{"compound": "ScAl3As4 (11-1)", "space_group": "Cm", "method": "ML-r2SCAN", "occupied surface-state level above the bulk VBM [eV]": 0.199}
{"compound": "La15Pt7Ge9", "space_group": "P21/m", "method": "ML-r2SCAN", "DOS at E_F [per eV per atom]": 0.403}
{"compound": "LuSbSe3", "space_group": "C2/c", "system": "at 300 K", "method": "ML-r2SCAN+rVV10", "lattice thermal conductivity (k_L) [W/m·K]": 1.16}
{"compound": "TiGeO4", "space_group": "I41md", "method": "ML-r2SCAN", "second-order elastic constant C44 [GPa]": 136.3}
{"compound": "BaBi2MoO7", "space_group": "Cc", "method": "ML-r2SCAN with spin–orbit coupling", "CB spin splitting [meV]": 91.0}
{"compound": "Na3SF", "space_group": "R3", "method": "ML-r2SCAN", "rate of change of the band gap with pressure [meV/GPa]": 100}
{"compound": "K2LaAtO6", "space_group": "R-3", "method": "ML-r2SCAN shifted to the HSE06 gap", "direct absorption edge (α = 1 μm⁻¹) [eV]": 3.23}
{"compound": "Sc16Sn8Se7S", "space_group": "Cm", "method": "ML-r2SCAN+rVV10", "cohesive energy per atom [eV atom⁻¹]": 4.92}
{"compound": "Hg2Ti3O8", "space_group": "P4332", "method": "ML-r2SCAN", "mean vibrational frequency [cm^-1]": 343}
{"compound": "YMgZr12AlSi3Ge11", "space_group": "Pmmm", "method": "ML-r2SCAN", "percentage of solar radiation absorbed by an opaque slab [%]": 45.8}
{"compound": "KGdZnSe3", "space_group": "P1", "method": "ML-r2SCAN+rVV10", "c-axis electron effective mass [m0]": 10.3}
{"compound": "CH6BeBr3P", "space_group": "Pc", "method": "ML-r2SCAN+rVV10 shifted to the HSE06 gap", "Δn(λ → ∞)": 0.0195}